Machine-learning estimates, not calculations

Formula; Method; Remark; Interfacial work of separation [J m-2]
Cu (001)/Ti-terminated Ti₂AlN (0001); ML-estimated r2SCAN+rVV10; this method has passed no lab check, and failed one on pairs that react; 4.64
cubic NdN (100)/orthorhombic Rh₂O₃ (100) interface; ML-estimated r2SCAN+rVV10; -; 3.29
Fm-3m TaC(100) on P-3m1 Ce2N2Se(01-11); ML-estimated r2SCAN+rVV10; this method failed a lab check: work of separation; 1.43
cubic Mo (100)/cubic Nb₃Pt (100) interface; ML-estimated r2SCAN+rVV10; -; 4.91
tetragonal Pa (101)/rhombohedral Ga₂O₃ (10-11) interface; ML-estimated r2SCAN+rVV10; this method failed a lab check: work of separation; 4.03
Hf (0001)/VB (111); ML-estimated r2SCAN+rVV10; this method has passed no lab check, and failed one on pairs that react; 4.64
cubic VRh₃ (111)/orthorhombic BeO₂H₂ (101) interface; ML-estimated r2SCAN+rVV10; this method failed a lab check: work of separation; 0.82
tetragonal BaWO₄ (001)/cubic KCl (100) interface; ML-estimated r2SCAN+rVV10; -; 0.31
Sr (001)/Ni₂Si (101); ML-estimated r2SCAN+rVV10; this method has passed no lab check, and failed one on pairs that react; 2.1
cubic YPt₂ (100)/orthorhombic MgGeN₂ (010) interface; ML-estimated r2SCAN+rVV10; this method failed a lab check: work of separation; 2.65
I-42d CuGaS2(101) on P63/mmc BN(0001); ML-estimated r2SCAN+rVV10; -; 0.27
hexagonal Ta₂GaC (0001)/rhombohedral GaGeTe (0001) interface; ML-estimated r2SCAN+rVV10; this method failed a lab check: work of separation; 1.34